A neutral sulfur monovacancy in Cd₃CoHfMg₁₂S₁₈ (R3m) (S-rich regime) was studied in ML-r2SCAN, where its formation energy E_f equals 3.40 eV.
Within ML-HSEsol, Li2Ca3SiC3 (R32) is found to have a high-frequency dielectric constant of 7.74.
Within ML-r2SCAN, AlBa₈Bi₂O₃₀ScTi₈ (Cmmm) is found to have a me* of 1.21 mₑ.
Within ML-r2SCAN, GeKSb (P6₃mc) (remark: without LO-TO splitting) is found to have a highest optical phonon frequency at Γ of 224 1/cm.
the interface of PbZrO₃ with CaHf₀.₅Sn₀.₅O₃ on GdScO₃(001) was studied in an ML model of a dielectric-dependent hybrid + SOC (remark: this method failed a lab check), where its band offset CBM(CaHf₀.₅Sn₀.₅O₃) − CBM(PbZrO₃) equals 2.07 eV.
Within ML-r²SCAN+U, Li₂Mn₃O₈Sn (P4₃32) is found to have a hole eff. mass of 5.2 mₑ.
Within ML-r²SCAN and r²SCAN+rVV10, uranyl metaborate (UB₂O₆) (C2/c) is found to have a high-frequency dielectric constant of 3.21.
Within ML-r2SCAN, Ba₉Ca₁₄H₅₂Ra₃ (Ccc2) is found to have a shear modulus of 23.4 GPa.
Within ML-r²SCAN+rVV10, diamminedichloronickel(II) (Ni(NH₃)₂Cl₂) (Imma) is found to have a bulk elastic modulus of 25.8 GPa.
Within ML-HSE06 + SOC, the interface of In₀.₁₂₅Al₀.₆₈₇₅Ga₀.₁₈₇₅N with In₀.₃₁₂₅Al₀.₂₅Ga₀.₄₃₇₅N on GaN(0001) (remark: this method failed a lab check) is found to have a band offset VBM(In₀.₁₂₅Al₀.₆₈₇₅Ga₀.₁₈₇₅N) − VBM(In₀.₃₁₂₅Al₀.₂₅Ga₀.₄₃₇₅N) of -0.48 eV.
Within ML-RPBE, the C₄Co₃Ti₂(0001) surface (P6₃/mmc) is found to have a DFT-RPBE adsorption energy E_ads of S of -1.16 eV.
The (111) surface of SrAl2ThO6 (P4/mmm) (from the bulk band edges) was studied in ML-r2SCAN, where its ionization potential equals 6.05 eV.
CuHfTiZn (R-3c) was studied in ML-r2SCAN, where its shear modulus equals 44.0 GPa.
Within ML-r²SCAN+rVV10, Cd₈Se₁₄Sn₃Te₆Ti₃ (P-1) is found to have a bulk elastic modulus of 29.4 GPa.
Within ML-r2SCAN, the Al₂B₂F₂O₆Sn(001) surface (I4₁/amd) is found to have an ionization potential of 6.37 eV.
Mg migration by the vacancy mechanism in MgSnO2(OH)2 (C2/m) (charge: 1, path: the easiest) was studied in ML-r²SCAN on a learned potential's paths, where its migration energy equals 1.81 eV.